At the ML-r²SCAN+rVV10 level, MnPTe4 (C2/m) shows a mean acoustic wave velocity of 1.8 km/s.
According to ML-r²SCAN+rVV10, Sc6CBi2P (Fm-3m) has a mean acoustic wave velocity of 3.3 km/s.
According to ML-r²SCAN, HfVMn2As4 (P-31m) has a mean acoustic wave velocity of 3.2 km/s.
At the ML-r²SCAN level, Ca6 Hf3 Mg7 Zn4 (P2/m, monoclinic) shows a mean acoustic wave velocity of 2.6 km/s.
According to ML-r²SCAN+rVV10, AlZn6GaAs3N3 (I4/m) has a mean acoustic wave velocity of 3.2 km/s.
According to ML-r²SCAN, La2 S5 Th1 (Pnma, orthorhombic) has a mean acoustic wave velocity of 2.9 km/s.
According to ML-r²SCAN, CaLiGa2 (Cmcm) has a mean acoustic wave velocity of 3.3 km/s.
According to ML-r²SCAN, Al2 N4 Si1 Zn1 (I4̄2m, tetragonal) has a mean acoustic wave velocity of 6.2 km/s.